Na2LiCd3N3 (Cmc2_1, No. 36) by ML-r²SCAN+rVV10 -> predicted band gap 0.10 eV
Ge0.59Nb0.32Zr0.09O2.16 glass by ML-r²SCAN+rVV10 (remark: a learned potential made the glass) -> elastic modulus 55 GPa
Nb0.72Ti0.28O2.36 glass by ML-r2SCAN (remark: a learned potential made the glass) -> static relative permittivity ε_r 26.3
β-Al1.25In0.25Ga0.5O3/β-AlIn0.25Ga0.75O3 heterojunction, coherently strained to (−201)-oriented β-Al0.25Ga1.75O3 by an ML model of a dielectric-dependent hybrid+SOC (remark: this method failed a lab check) -> CBM of the second layer relative to the first layer -0.14 eV
body-centered cubic Mo, Ge in dilute solid solution by ML-r2SCAN -> dissolution energy from the elemental solute -0.04 eV
Al0.4375Ga0.5625As0.625P0.375/AlAs0.9375P0.0625 heterojunction, coherently strained to (001)-oriented InP by ML-HSE06+SOC (remark: this method failed a lab check) -> VBM of the first layer relative to the second layer 0.27 eV
ZnCdAlPN4 (010) surface (Pc, No. 7) by ML-r2SCAN -> IP 4.99 eV
HgCd2O3 (01-12) surface (R-3m, No. 166), from the bulk band edges by ML-HSE06 -> IP 5.98 eV
CdSe/Hg0.625Cd0.1875Mg0.1875S0.875Se0.125 heterojunction, coherently strained to (001)-oriented GaSb by ML-HSE06+SOC (remark: this method failed a lab check) -> VBM of the first layer relative to the second layer 0.01 eV
LaCu2 on top of Ge(110) by ML-r2SCAN -> interface energy E_int -1.07 J m⁻²
crystalline IrC/a-HfO2 interface by ML-r2SCAN (remark: a learned potential made the glass; this method failed a lab check) -> effective work function of the metal on the dielectric 4.65 eV
Hf0.78Si0.22Ox glass by ML-r²SCAN with HSE06's shift (remark: a learned potential made the glass; this method failed a lab check) -> predicted Tauc-plot optical bandgap 5.67 eV
RuW/a-ZrO2 interface, with 2 O/nm² at the interface by ML-r2SCAN (remark: a learned potential made the glass; this method failed a lab check) -> effective work function of the metal on the dielectric 4.30 eV
Ag2Al2SeS3 (C2, No. 5), fluorine atom occupying a sulfur lattice site (F_S), at the allowed chemical potentials that minimize its formation energy by ML-r²SCAN with HSE06 band edges (remark: further charges may be stable) -> formation energy for E_F in the middle of the band gap 1.55 eV
Mg2Be4Cd4Se5S5 (P1, No. 1) by ML-r²SCAN, without spin-orbit coupling, over all directions -> average electron effective mass 0.242 m_0
Ag12ZnSn3 (P4/mmm, No. 123) by ML-r²SCAN+rVV10 -> shear modulus 24.2 GPa
LaCa2Zn4Al2 (Immm, No. 71) by ML-r2SCAN -> E_form -0.33 eV/atom
Sc5MoSe3S6 (P4_332, No. 212) by ML-HSE06 -> predicted band gap 1.57 eV
TaRh3 on top of 6H-SiC(000-1) by ML-r2SCAN -> interface energy E_int 1.00 J m⁻²
Pbcn AlTaO4(010) on Imma SiB3(010) by ML-r²SCAN+rVV10 (remark: this method failed a lab check) -> interface separation energy 1.59 J m⁻²
Tb2Ni3Si5 (Ibam) by ML-r2SCAN -> room-temperature resistivity 22.2 μΩ·cm
Cs2TlRbBr6 (R-3m, No. 166) by ML-r²SCAN+rVV10 -> m_h 3.12 m_0
LiNaAl2S4 (P2_1, No. 4) by ML-r2SCAN -> ε_elec from r2SCAN 3.79
YSb3S6 (P2_1/m, No. 11), neutral yttrium vacancy (V_Y), yttrium-rich environment by ML-r²SCAN+rVV10 -> defect formation enthalpy ΔH_f 7.57 eV